Estimated by a model fitted to DFT

trigonal Ti₆O (0001)/cubic MgCu₂ (111) junction by surrogate r2SCAN+rVV10 -> work of separation (WoS) 4.26 J/m²
Fm-3m GeTe(110) on I-42d MgSiAs2(101) by surrogate r2SCAN+rVV10 -> work of separation (WoS) 0.6 J/m²